Estimated by a model fitted to DFT

wurtzite AlN, rhenium hopping between interstitial positions, singly positive
functional: ML-r2SCAN
migration barrier: 2.44 eV

ZrSiO4 in I41/amd, #141, missing zirconium atom adjacent to silicon-site arsenic
functional: ML-predicted HSE06
remark: shallow levels aren't counted
transition level above valence band (+2/+1): 0.78 eV

InGaZnO4 (indium gallium zinc oxide) in P2/m, #10, zinc antisite on the oxygen site adjacent to gallium-site aluminum, ordered mixed crystal
functional: ML-HSE06
binding energy (positive if they attract) (Al_Ga(0) + Zn_O(0) → Al_Ga–Zn_O(0)): 0.04 eV

Si in Fd-3m, Zr migration by the vacancy mechanism, diamond-cubic, on Si's site, paired with a vacancy of Si, charge 0
functional: ML-r2SCAN
migration barrier: 2.28 eV

4H-SiC, silicon-site vanadium adjacent to silicon-site cadmium
functional: ML-HSE06
remark: shallow levels aren't counted
transition level above valence band (-1/-2): 2 eV

zinc-blende SiGe in F-43m, #216, silicon-site zinc adjacent to silicon-site gallium, ordered mixed crystal
functional: ML-estimated HSE06
remark: shallow levels aren't counted
transition level above valence band (-2/-3): 0.75 eV

hexagonal La2O3 in P-3m1, #164, lanthanum antisite on the oxygen site adjacent to lanthanum-site indium
functional: ML-estimated HSE06
binding energy (positive if they attract) (between neutral defects): 1.64 eV

low quartz (SiO2), lithium interstitial adjacent to silicon-site arsenic
functional: estimated HSE06
binding energy (positive if they attract) (As_Si(-1) + Li_i(+1) → As_Si–Li_i(0)): 1.79 eV

wurtzite GaN in P63mc, B on Ga's site next to Lu on Ga's site
functional: ML-HSE06
binding energy (positive if they attract) (B_Ga(+1) + Lu_Ga(0) → B_Ga–Lu_Ga(+1)): 0.56 eV

Ge in Fd-3m, Si migration by the vacancy mechanism, diamond-cubic, on Ge's site, paired with a vacancy of Ge, charge +2
functional: ML-estimated HSE06
migration barrier: 1.34 eV

HfZrO4 in Pc, Ag on Zr's site next to Mg on Zr's site, an ordered alloy
functional: surrogate HSE06
binding energy (positive if they attract) (between neutral defects): 1.28 eV

theta-Al2O3, interstitial aluminum adjacent to aluminum-site manganese
functional: ML-estimated HSE06
remark: shallow levels aren't counted
transition level below conduction band (+4/+3): 6.52 eV

zinc-blende AlAs, nitrogen hopping between interstitial positions, singly positive
functional: ML-predicted r2SCAN
migration barrier: 1.62 eV

HfO2 (hafnium oxide) in Pca21, #29, hafnium-site silicon adjacent to oxygen-site selenium
functional: ML-estimated HSE06
remark: shallow levels aren't counted
transition level below conduction band (+2/0): 4.1 eV

wurtzite BeO, chromium hopping between interstitial positions, doubly positive
functional: estimated r2SCAN
migration barrier: 1.66 eV

m-ZrO2, zirconium-site tin adjacent to zirconium-site carbon
functional: surrogate HSE06
remark: shallow levels aren't counted
transition level above valence band (+2/+1): 0.53 eV

alpha-quartz GeO2 in P3121, #152, germanium-site titanium adjacent to germanium-site aluminum
functional: ML-HSE06
remark: shallow levels aren't counted
transition level above valence band (+1/0): 0.64 eV

BN in F-43m, #216, beryllium interstitial adjacent to boron-site potassium
functional: estimated HSE06
remark: shallow levels aren't counted
transition level above valence band (+2/+1): 0.38 eV

rutile (TiO2), titanium-site lanthanum adjacent to titanium-site iron
functional: ML-estimated HSE06
binding energy (positive if they attract) (Fe_Ti(+1) + La_Ti(0) → Fe_Ti–La_Ti(+1)): 0.43 eV

bixbyite In2O3, copper interstitial adjacent to oxygen-site silicon
functional: ML-predicted HSE06
binding energy (positive if they attract) (Si_O(+2) + Cu_i(+1) → Si_O–Cu_i(+3)): 0.16 eV

wurtzite ZnO, zirconium hopping between interstitial positions, doubly positive
functional: ML-estimated HSE06
migration barrier: 1.16 eV

beta-Ga2O3 in C2/m, Mg on Ga's site next to interstitial N
functional: estimated HSE06
remark: shallow levels aren't counted
transition level above valence band (0/-1): 2.94 eV

rhombohedral LaAlO3, oxygen-site phosphorus adjacent to lanthanum-site calcium
functional: ML-HSE06
remark: shallow levels aren't counted
transition level above valence band (+2/0): 2.18 eV

antiferrodistortive SrTiO3, missing titanium atom adjacent to titanium-site tantalum
functional: ML-estimated HSE06
binding energy (positive if they attract) (Fermi level at the conduction band's bottom): 0.1 eV

CaF2 in Fm-3m, P on F's site next to interstitial Cu
functional: estimated HSE06
remark: shallow levels aren't counted
transition level above valence band (+2/+1): 3.35 eV

rock-salt MgO, tin hopping between interstitial positions, net charge 0
functional: estimated HSE06
migration barrier: 0.56 eV

zinc-blende BAs, antimony hopping between interstitial positions, triply positive
functional: ML-r2SCAN
migration barrier: 2.63 eV

rutile SnO2, diffusion of the Y_Sn-V_Sn complex, net charge -5
functional: surrogate HSE06
migration barrier: 2.74 eV

C-type Y2O3, potassium interstitial adjacent to oxygen-site sulfur
functional: ML-predicted HSE06
binding energy (positive if they attract) (Fermi level at mid-gap): 0.18 eV

ZnS in F-43m, Ta migration by the vacancy mechanism, zinc-blende, on Zn's site, paired with a vacancy of Zn, charge +1
functional: ML-estimated r2SCAN
migration barrier: 1.69 eV

zinc-blende InP in F-43m, Al on In's site next to N on P's site
functional: ML-HSE06
binding energy (positive if they attract) (between neutral defects): 0 eV

C in Fd-3m, #227, substitutional selenium atom adjacent to a substitutional oxygen atom
functional: ML-estimated HSE06
remark: shallow levels aren't counted
transition level above valence band (+1/0): 2.27 eV